Values estimated by a neural network (not calculations).

formula, space group, functional, remark, result
SrAsPtS₄, P-1, ML-r2SCAN, -, estimated volume deformation potential of the minimum direct band gap 1.61 eV
Ti₃Ru₂, P4/mmm, ML-r2SCAN, -, speed of longitudinal sound waves 6.49 km s⁻¹
Y3CoP3Ge2, P-62m, ML-r2SCAN, -, volume-normalised absorption cross-section of a small spherical particle in water over 700–1350 nm 5.39 μm²/μm³
Sc2In9Ga, P4/mmm, ML-r2SCAN, -, ε2^inter(1.25 eV) 59.1
Zr₂Pd₂GaSb, I-42d, ML-r2SCAN, -, band strength A of the most intense IR absorption 438 km/mol
LiCs₃Pa₂S₆, C2/m, ML-r2SCAN+rVV10, -, figure of merit ρ0λ 262 ×10⁻¹⁶ Ω m²
MgSnAs2, P-4m2, ML-r2SCAN+rVV10, -, vibrational free energy at 298 K -23 meV per atom
Rb₄In₂Te₅, P-1, ML-r2SCAN, -, r2SCAN band gap without spin-orbit coupling 1.93 eV
Y₂MgAl₂Co₃Pt, P-3m1, ML-r2SCAN, -, volume-normalised absorption cross-section of a small spherical particle in water over 400–700 nm 19.0 μm²/μm³
Rb₂Fe₂Ni₃Ge₃F₂₆, Pnma, ML-r2SCAN+U, -, energy separation to the next conduction band of the same spin 0.00 eV
C₁₀H₆Cl₄GaNSe₂, P-1, ML-r2SCAN with spin–orbit coupling, -, spin splitting of the valence band 0.00 meV
La₃BiCd₂O₆, Fm-3m, ML-r2SCAN, -, Debye temperature from the first moment of the phonon density of states 408 K
MnV₃Ga, P2₁/m, ML-r2SCAN, -, √⟨v_F²⟩ 1.76 ×10⁵ m/s
MoCo₆Ga₅, Cmmm, ML-r2SCAN, -, ρλ product along the best axis 12.9 ×10⁻¹⁶ Ω m²
barium nickel vanadate, R-3, ML-r2SCAN+U, -, conduction-band density-of-states effective mass 9.8 mₑ
Al₂Te₂O₉, R-3c, ML-r2SCAN, -, magnetization M 0.000 μB per atom
film of Y(0001) on ZrO₂(101) (tetragonal zirconia structure), -, ML-r2SCAN+rVV10, -, interlayer distance at the interface 1.41 Å
OsZr₂, C2/m, ML-r2SCAN, -, density 10.4 g cm⁻³
Ni₅SiAs, P4/mmm, ML-r2SCAN, -, density of states at the Fermi level 0.589 per eV per atom
Mn₃Ag₂As₃, I4/mmm, ML-r2SCAN, -, cohesive energy Ec 3.23 eV/atom
Ag3NbTe2S2, Cmm2, ML-r2SCAN, -, unsigned hydrostatic piezo coefficient dh 1.72 pC/N
HfSn₇O₁₆, Immm, "ML-HSE06, of the electrons alone, at long wavelengths", -, n 1.99
Au₂PdSn, P2₁/m, ML-r2SCAN, -, density of states at the Fermi level 0.334 per eV per atom
TiCo₃Ni₂Al₂, I4/mmm, ML-r2SCAN, -, ε2^inter(1.25 eV) 23.1
TaCrFeSi, F-43m, ML-r2SCAN, -, 550 nm reflectance 53.9 %
SrCrO(AsO₄), C2/c, ML-r2SCAN+U, -, vibrational free energy at 100 K 69.8 meV per atom
Y2GeO5, Pnma, ML-r2SCAN, -, ionic permittivity 8.6
MgGaAlF6, P312, ML-r2SCAN, -, splitting of the top two valence bands 2.249 eV
Hf₂Ru₃Cr₄, P-3m1, ML-r2SCAN, -, logarithmic volume derivative of the magnetic moment 1.83
Ce₂O₂(O₂), C2/m, ML-r2SCAN, -, ionic permittivity 20.7
amorphous Al52Zr26Hf18Nb4 oxide, -, ML-r2SCAN+rVV10, a learned potential made the glass, mean bond distance 1.980 Å
Ba₂CuPO, P2₁/m, ML-r2SCAN shifted to the HSE06 gap, -, 589 nm absorption coefficient due to k-conserving transitions 9.7 per μm